Surrogate-model predictions

- interface between Zr(0001) and C-terminated Ti3AlC(001): surrogate r2SCAN+rVV10 (remark: this method has passed no lab check, and failed one on pairs that react) work of separation (WoS) 3.75 J/m²
- SiGe(110) deposited on AuBr(001): surrogate r2SCAN+rVV10 work of interfacial separation 0.28 J/m²